Surrogate-model predictions

According to ML-estimated hybrid DFT (HSE06), C on Si's site next to In on Si's site in beta-Si3N4 [P63/m] (remark: shallow levels aren't counted) has a (0/+) charge transition level above the VBM of 0.17 eV.